According to ML-DFT (r2SCAN), the (112̄0) C₂SbSnTi₂V surface (space group P3m1) has a surface energy γ of 1.29 J/m2. According to ML-DFT-PBEsol, Au₄Ni₃PdSc (space group I4/mmm) has an electrical resistivity at 300 K of 11.8 uOhm cm. According to ML-DFT (r2SCAN), AgLi₄PSe₅ (space group P2/m) (calculated at 300 K) has a κL (isotopically pure) of 0.66 W/m·K. At the ML-DFT (r2SCAN) level, the (1 0 0) Co₇Sb₆Tb₄ surface (space group Im3̄m) shows a surface energy γ of 1.26 J/m2.